Learned estimates of DFT results for materials that may not exist (not simulated directly):

According to ML-r2SCAN with HSE06 band edges, Tl on Re's site in TlReO4 (Pbcn) (in the growth that favours it most) (remark: further charges may be stable) has a formation energy for EF in the middle of the band gap of 3.7 eV. According to ML-r2SCAN+rVV10 with HSE06 band edges, interstitial H in Bi2O2(SeO3) (Aem2) (in the growth that favours it most) (remark: further charges may be stable) has a formation energy for EF in the middle of the band gap of 0.5 eV. According to ML-r2SCAN+rVV10 with HSE06 band edges, a S interstitial in lead(IV) sulfide (P-3m1, #164) (under the most favorable growth conditions for the defect) (remark: further charges may be stable) has a formation energy for EF in the middle of the band gap of 0.5 eV. According to an ML model of the study of a defect (r2SCAN, against HSE06's band edges), a Mg-for-Cu substitution in Cu6Zn3Sn3Se4S8 (Cm, #8) (remark: further charges may be stable) has a defect formation energy E_f (EF at midgap, most favorable chemical potentials) of 0.5 eV. At the ML model of the study of a defect (r2SCAN, against HSE06's band edges) level, the H interstitial in ordered Cd0.5Zn0.5Te (R3m, #160) (remark: further charges may be stable) shows a defect formation energy E_f (EF at midgap, most favorable chemical potentials) of 2.0 eV. At the ML-r2SCAN+rVV10 with HSE06 band edges level, a C-for-Ca substitution in brownmillerite-type dicalcium aluminate (under the most favorable growth conditions for the defect) (remark: further charges may be stable) shows a formation energy for EF in the middle of the band gap of 3.8 eV. According to ML-r2SCAN+rVV10 with HSE06 band edges, a N-for-Se substitution in AgAlSSe (I2_12_12_1, #24) (under the most favorable growth conditions for the defect) (remark: further charges may be stable) has a formation energy for EF in the middle of the band gap of 2.2 eV. According to ML-r2SCAN with HSE06 band edges, a S interstitial in BaAg2CrS4 (I-42m, #121) (under the most favorable growth conditions for the defect) (remark: further charges may be stable) has a formation energy for EF in the middle of the band gap of 1.0 eV. According to ML-r2SCAN with HSE06 band edges, a Mo-for-Ca substitution in ordered CaSe0.2S0.8 (C2/m, #12) (under the most favorable growth conditions for the defect) (remark: further charges may be stable) has a formation energy for EF in the middle of the band gap of 1.6 eV. According to an ML model of the study of a defect (r2SCAN+rVV10, against HSE06's band edges), the Cu interstitial in ordered Hg0.5Cd0.5Se (P-4m2, #115) (remark: further charges may be stable) has a defect formation energy E_f (EF at midgap, most favorable chemical potentials) of 0.2 eV. At the ML-r2SCAN with HSE06 band edges level, a Mg-for-Cu substitution in CuBeGaSe3 (Cm, #8) (under the most favorable growth conditions for the defect) (remark: further charges may be stable) shows a formation energy for EF in the middle of the band gap of 0.8 eV. At the ML-r2SCAN with HSE06 band edges level, a F vacancy in CaAlGeO4F (C2/c, #15) (under the most favorable growth conditions for the defect) (remark: further charges may be stable) shows a formation energy for EF in the middle of the band gap of 1.1 eV. According to an ML model of the study of a defect (r2SCAN+rVV10, against HSE06's band edges, with one trapped carrier's self-interaction removed), a Cl-for-S substitution in ordered CdSe0.8S0.2 (P3m1, #156) (remark: further charges may be stable) has a defect formation energy E_f (EF at midgap, most favorable chemical potentials) of -0.2 eV. According to ML-r2SCAN with HSE06 band edges, antisite As on the Be sublattice in BaBe2As2 (Pnma, #62) (under the most favorable growth conditions for the defect) (remark: further charges may be stable) has a formation energy for EF in the middle of the band gap of 2.0 eV. At the ML-r2SCAN+rVV10 with HSE06 band edges level, a Be vacancy in K4BeCd2As6 (P-1, #2) (under the most favorable growth conditions for the defect) (remark: further charges may be stable) shows a formation energy for EF in the middle of the band gap of 0.7 eV. According to ML-r2SCAN with HSE06 band edges, a La-for-Ba substitution in BaGeTeO6 (P-6c2, #188) (under the most favorable growth conditions for the defect) (remark: further charges may be stable) has a formation energy for EF in the middle of the band gap of -0.2 eV. At the ML model of the study of a defect (r2SCAN+rVV10, against HSE06's band edges) level, a Ru-for-P substitution in Al2BiP (I-42d, #122) (remark: further charges may be stable) shows a defect formation energy E_f (EF at midgap, most favorable chemical potentials) of 2.5 eV. According to ML-r2SCAN+rVV10 with HSE06 band edges, a Tm-for-Mg substitution in Cu2MgSiTe4 (I-42m, #121) (under the most favorable growth conditions for the defect) (remark: further charges may be stable) has a formation energy for EF in the middle of the band gap of 1.7 eV. According to an ML model of the study of a defect (r2SCAN+rVV10, against HSE06's band edges), the H interstitial in ordered In0.875Al0.125Sb (F-43m, #216) (remark: further charges may be stable) has a defect formation energy E_f (EF at midgap, most favorable chemical potentials) of 1.8 eV. According to ML-r2SCAN with HSE06 band edges, a Fe-for-Sn substitution in ordered ZnSn0.5Si0.5P2 (I-4, #82) (under the most favorable growth conditions for the defect) (remark: further charges may be stable) has a formation energy for EF in the middle of the band gap of 1.5 eV. At the ML-r2SCAN with HSE06 band edges level, a Nb interstitial in barium metaniobate (P2_1/c, #14) (under the most favorable growth conditions for the defect) (remark: further charges may be stable) shows a formation energy for EF in the middle of the band gap of -2.7 eV. At the ML-r2SCAN with HSE06 band edges level, the H interstitial in Y3ScO6 (Ia-3, #206) (under the most favorable growth conditions for the defect) (remark: further charges may be stable) shows a formation energy for EF in the middle of the band gap of 0.8 eV. According to ML-r2SCAN+rVV10 with HSE06 band edges, Mg on Na's site in Cs2NaErCl6 (Fm-3m) (in the growth that favours it most) (remark: further charges may be stable) has a formation energy for EF in the middle of the band gap of -1.3 eV. According to an ML model of the study of a defect (r2SCAN+rVV10, against HSE06's band edges), the N interstitial in tin sesquioxide (R-3, #148) (remark: further charges may be stable) has a defect formation energy E_f (EF at midgap, most favorable chemical potentials) of 3.2 eV. According to ML-r2SCAN with HSE06 band edges, Si on Ga's site in CaGa2S4 (Fddd) (in the growth that favours it most) (remark: further charges may be stable) has a formation energy for EF in the middle of the band gap of 0.3 eV. According to an ML model of the study of a defect (r2SCAN, against HSE06's band edges), the Al interstitial in holmium tantalate (P1, #1) (remark: further charges may be stable) has a defect formation energy E_f (EF at midgap, most favorable chemical potentials) of -0.8 eV. According to ML-r2SCAN with HSE06 band edges, antisite Cd on the O sublattice in cadmium(II) oxide (Fm-3m, #225) (under the most favorable growth conditions for the defect) (remark: further charges may be stable) has a formation energy for EF in the middle of the band gap of 0.9 eV. At the ML-r2SCAN with HSE06 band edges level, a P-for-S substitution in Tb2Ti2O5S2 (I4/mmm, #139) (under the most favorable growth conditions for the defect) (remark: further charges may be stable) shows a formation energy for EF in the middle of the band gap of 2.1 eV. At the ML-r2SCAN with HSE06 band edges level, a F-for-O substitution in Ge3O4 (P4_2/mbc, #135) (under the most favorable growth conditions for the defect) (remark: further charges may be stable) shows a formation energy for EF in the middle of the band gap of 1.0 eV. At the ML-r2SCAN+rVV10 with HSE06 band edges level, interstitial Cu in GaAs (P63mc) (in the growth that favours it most) (remark: further charges may be stable) shows a formation energy for EF in the middle of the band gap of 1.5 eV. According to ML-r2SCAN with HSE06 band edges, a F-for-Se substitution in ordered CuInSe0.5S1.5 (C2, #5) (under the most favorable growth conditions for the defect) (remark: further charges may be stable) has a formation energy for EF in the middle of the band gap of 0.9 eV. According to ML-r2SCAN with HSE06 band edges, a Cr-for-vanadium substitution in orthorhombic BVO (under the most favorable growth conditions for the defect) (remark: further charges may be stable) has a formation energy for EF in the middle of the band gap of 0.1 eV.